Approximate values from a learned model (not calculations):

ML-r2SCAN+rVV10 with HSE06 band edges run on Ca2SnO4 (111) with a Ti (0001) overlayer (remark: this method failed a lab check) finished: n-type barrier height = 0.4 eV